These calculated values have been blurred a little, so none is exact.

Note on the V_O–Al_Si center in alpha-quartz SiO2 (No. 154): metastable charge-state transition level (0/-) under the CBM with approximate HSE is about 4.4 eV.
The approximate HSE metastable charge-state transition level (0/-) under the CBM for the Sr_La–Sr_La center in rhombohedral LaAlO3 (No. 167) is 4.57 eV.
Within approximate HSE, the metastable charge-state transition level (0/-) under the CBM for Ti on In's site next to interstitial O in bixbyite In2O3 (Ia-3) comes to about 0.67 eV.
Within approximate HSE, the metastable charge-state transition level (+/0) under the CBM for the V_P–Mg_In center in InP comes to about 1.0 eV.
System: the C_Si–C_Si center in beta-Si3N4; functional: approximate HSE; metastable charge-state transition level (-/2-) under the CBM: about 2.89 eV.
Within the approximate HSE approximation, the metastable charge-state transition level (5+/4+) under the CBM for the N_O–F_O center in zircon-type HfSiO4 (remark: F_O–N_O(+5) may not be converged; the host may rearrange around F_O–N_O(+5)) takes the value 6.7 eV.
For the La_Zr–Cl_O center in monoclinic ZrO2 (No. 14), approximate HSE gives the metastable charge-state transition level (2+/+) under the CBM as about 4.6 eV.
Result for the V_Te–Al_Zn center in ZnTe (remark: the host may rearrange around Al_Zn–v_Te(0); the host may rearrange around Al_Zn–v_Te(-1); Al_Zn–v_Te can rearrange into a lower defect), approximate HSE level, metastable charge-state transition level (0/-) under the CBM: about 1.10 eV.
Entry for the H_i–Si_Hf center in HfZrO4 (No. 7, ordered mixed crystal): approximate HSE metastable charge-state transition level (0/-) under the CBM = 3.07 eV.
The approximate HSE functional places the metastable charge-state transition level (2-/3-) under the CBM for the Ta_Hf–La_Hf center in ferroelectric orthorhombic HfO2 at 1.03 eV.
For C on O's site next to F on O's site in bixbyite In2O3 (Ia-3) (remark: the host may rearrange around C_O–F_O(+5); C_O–F_O(+5) may not be converged), the metastable charge-state transition level (5+/4+) under the CBM at the approximate HSE level of theory is about 0.50 eV.
